Predictions of a model fitted to DFT for materials that may not exist (not first-principles results).

V₄Cr₃Ru₂ (P-3m1) | ML-r²SCAN | Im ε_inter at ħω = 1 eV: 49.7
Zr4C2TeSe (P-6m2) | ML-r²SCAN | Poisson's ratio σ: 0.219
Sc₃SbSe₂ (P4/mmm) | ML-vdW-DF3-opt2 | net spin moment: 0.000 Bohr magnetons per atom
MgO(100) (Fm-3m) on MgPdF₆(01-12) (R-3) | ML-r2SCAN+rVV10 | interfacial dipole shift: -2.32 eV